orthorhombic Cs₂SrSiO₄ in No. 16 / ML-DFT-r2SCAN / electronic permittivity by r2SCAN: 2.87
monoclinic AlV₂GaO₈ in No. 12, interstitial vanadium / ML-DD-RSH-CAM (remark: further charges may be stable) / transition level above valence band (0/-1): 4.53 eV